Output of a DFT surrogate (not first-principles results):

When nickel(II) tungstate (space group Imma, No. 74) (at 300 kelvin) is calculated with ML-r²SCAN+U, the κ_lat without phonon-isotope scattering is 7.1 W/mK.